Machine-learning estimates for known or invented materials

Compound	Symmetry	System	Functional	Remark	Transition level above valence band (0/-1) [eV]
tungsten molybdenum sulfide W$_2$MoS$_6$	P-6m2, #187	antisite S on the Mo sublattice	ML-HSE	further charges may be stable	0.9
BeCaGe$_2$As$_4$	I-4, #82	As vacancy defect	ML-DD-RSH-CAM	further charges may be stable	0.3